crystal, theory, remark, electron barrier [eV]
a-Ga0.8Ge0.2O1.6/GaAs, ML-r2SCAN with hybrid band edges, a learned potential made the glass; this method failed a lab check, 0.00
a-Hf0.9Sr0.1O1.9/Ge, ML-r2SCAN with hybrid band edges, a learned potential made the glass; this method failed a lab check, 2.79
a-Al0.6B0.4O1.5/4H-SiC, ML-r2SCAN with hybrid band edges, a learned potential made the glass; this method failed a lab check, 1.74
a-Ho0.6Sc0.4O1.5/GaN, ML-r2SCAN with hybrid band edges, a learned potential made the glass; this method failed a lab check; 4f levels left out, 1.49